# Approximate values from a learned model for possibly hypothetical materials (not first-principles results)

## C17H14Ta2O4 in P-1
ML-r2SCAN+rVV10 shifted to the HSE06 gap results
efficiency of an ideal solar cell 0.5 μm thick by direct absorption: 1 %

## Ge28H12F4N4O2S2 in P-1
ML-r2SCAN+rVV10 shifted to the HSE06 gap results
efficiency of an ideal solar cell 0.5 μm thick by direct absorption: 21 %